Surrogate-model predictions

surrogate DFT-HSE06 run on diamond cubic Si (Fd-3m), Mg on Si's site next to interstitial Na finished: binding energy (positive if they attract) (Mg_Si(0) + Na_i(+1) → Mg_Si–Na_i(+1)) = 0.52 eV
estimated DFT-HSE06 run on wurtzite AlN (P63mc), Ge on Al's site next to interstitial Al finished: binding energy (positive if they attract) (Ge_Al(+1) + Al_i(+3) → Ge_Al–Al_i(+4)) = -1.75 eV
ML-predicted DFT-HSE06 run on B3 AlAs, (O_i + K_i) complex finished: binding energy (positive if they attract) (between neutral defects) = 0.3 eV
surrogate DFT-HSE06 run on 4H-SiC (P63mc), interstitial Be next to interstitial N finished: binding energy (positive if they attract) (between neutral defects) = 2.13 eV
ML-estimated DFT-HSE06 run on zinc-blende InP (F-43m), W on In's site next to interstitial Co finished: binding energy (positive if they attract) (W_In(0) + Co_i(+1) + e⁻ → W_In–Co_i(0)) = 0.53 eV
estimated DFT-HSE06 run on beta-Ga2O3 (C2/m), As on O's site next to C on Ga's site finished: binding energy (positive if they attract) (As_O(+5) + C_Ga(+1) → As_O–C_Ga(+6)) = 0.93 eV
ML-DFT-HSE06 run on monoclinic HfO2, (Te_O + Be_Hf) complex finished: binding energy (positive if they attract) (Fermi level at the conduction band's bottom) = 1.69 eV
ML-predicted DFT-HSE06 run on CuAu-type In0.5Ga0.5As, (Sb_In + O_As) complex, atomically ordered alloy finished: binding energy (positive if they attract) (between neutral defects) = 0.35 eV
surrogate DFT-HSE06 run on bixbyite In2O3 (Ia-3), Cd on In's site next to a vacancy of O finished: binding energy (positive if they attract) (between neutral defects) = 3.06 eV
ML-predicted DFT-HSE06 run on zinc-blende Si0.5Ge0.5 (F-43m), (Na_i + N_Si) complex, atomically ordered alloy finished: binding energy (positive if they attract) (Fermi level at the valence band's top) = -0.13 eV
ML-estimated DFT-HSE06 run on ordered Hf0.5Zr0.5O2 (Pc), (Ta_Hf + Ga_Zr) complex, atomically ordered alloy finished: binding energy (positive if they attract) (Ga_Zr(-1) + Ta_Hf(-3) → Ga_Zr–Ta_Hf(-4)) = -0.16 eV
ML-predicted DFT-HSE06 run on cubic Y2O3 (Ia-3), Ag on Y's site next to interstitial Cu finished: binding energy (positive if they attract) (between neutral defects) = 6.06 eV
ML-estimated DFT-HSE06 run on wurtzite GaN (P63mc), Hf on Ga's site next to interstitial Ga finished: binding energy (positive if they attract) (Hf_Ga(+1) + Ga_i(+1) → Hf_Ga–Ga_i(+2)) = -0.09 eV
estimated DFT-HSE06 run on wurtzite BeO (P63mc), Sr on Be's site next to Sr on Be's site finished: binding energy (positive if they attract) (Fermi level at the valence band's top) = -0.08 eV
ML-DFT-HSE06 run on α-quartz GeO2 (P3_121), (H_i + C_O) complex finished: binding energy (positive if they attract) (C_O(-1) + H_i(+1) → C_O–H_i(0)) = 2.83 eV
estimated DFT-HSE06 run on monoclinic ZrO2, (Mn_Zr + Be_Zr) complex finished: binding energy (positive if they attract) (between neutral defects) = 0.78 eV
ML-estimated DFT-HSE06 run on C (Fd-3m), Si on C's site next to interstitial F finished: binding energy (positive if they attract) (Fermi level at the valence band's top) = 0.55 eV
estimated DFT-HSE06 run on alpha-quartz SiO2 (P3221), N on O's site next to a vacancy of Si finished: binding energy (positive if they attract) (N_O(-1) + v_Si(-4) → N_O–v_Si(-5)) = -2.43 eV